Estimated by a model fitted to DFT

We ran ML-estimated HSE06 on interstitial Fe as a nearest neighbour of substitutional K on the Ga site in wurtzite GaN in P63mc (remark: shallow levels aren't counted) and found that its +2/+1 thermodynamic level below the CBM is 2.69 eV.
We ran ML-r2SCAN on interstitial Si carrying total charge 0 in HfO2 (monoclinic) and found that its diffusion barrier is 2.31 eV.
When a complex of a selenium atom occupying an oxygen site and interstitial copper in β-Ga2O3 is calculated with ML-estimated HSE06, the energy lowering upon pairing, Se_O(0) + Cu_i(+1) → Se_O–Cu_i(+1) is 0.34 eV.
When a nearest-neighbor pair of a Co_i interstitial and a Sc_Si substitution in 4H-SiC in P63mc is calculated with ML-estimated HSE06 (remark: shallow levels aren't counted), the depth of the +1/0 level below the CBM is 1.94 eV.
We ran estimated HSE06 on S on O's site next to interstitial Na in hexagonal La2O3 in P-3m1 and found that its binding energy associated with S_O(0) + Na_i(+1) → S_O–Na_i(+1) is 0.17 eV.
When antimony in place of one germanium atom beside gallium on the oxygen site in tetragonal GeO2 is calculated with ML-HSE06, the neutral-state association energy is 1.89 eV.
We ran ML-HSE06 on substitutional P on the N site in the first coordination shell of interstitial Cl in cubic BN and found that its neutral-state association energy is 0.48 eV.
We ran surrogate HSE06 on a complex of Sn substituting for In and Y in place of one In atom in CuAu-I ordered InGaAs2 in P-4m2 (an ordered alloy) and found that its binding energy of the complex formed via Sn_In(+1) + Y_In(0) → Sn_In–Y_In(+1) is -0.02 eV.